Surrogate-model predictions

| crystal | functional | work of separation per unit area [J/m^2] |
|---|---|---|
| film of CsCl-type LiTl(110) on fcc Al(100) | ML-r2SCAN+rVV10 | 1.41 |
| film of hexagonal HfB₂(101̄1) on hexagonal Ti₂GaC(0001) | ML-r2SCAN+rVV10 | 4.26 |
| Fm-3m Co2MnGa(100) on P63/mmc Re(10-10) | ML-r2SCAN+rVV10 | 5.43 |
| film of tetragonal CuAu(001) on tetragonal MoSi₂(101) | ML-r2SCAN+rVV10 | 3.61 |